Estimated by a model fitted to DFT

[surrogate DFT-HSE06] monoclinic hafnium dioxide in #14, complex formed by a Lu dopant on a Hf site and a Se dopant on an O site: binding energy for (Lu_Hf–Se_O)^{5+} from Lu_Hf^{-} + Se_O^{6+} (> 0 is attractive) = 1.71 eV